Estimated by a model fitted to DFT

{"compound": "InGaZnO4", "space_group": "P2/m", "system": "Ca replacing Ga adjacent to the N interstitial, an ordered alloy", "method": "ML-estimated HSE06 hybrid DFT", "association energy (Ca(Ga)′ + N(i)•• ⇌ (Ca(Ga)–N(i))•, positive means attraction) [eV]": 1.19}
{"compound": "α-Al2O3", "space_group": "R-3c", "system": "Ag replacing Al adjacent to P replacing O", "method": "surrogate HSE06 hybrid DFT", "association energy (Ag(Al)′′ + P(O)× ⇌ (Ag(Al)–P(O))′′, positive means attraction) [eV]": 0.67}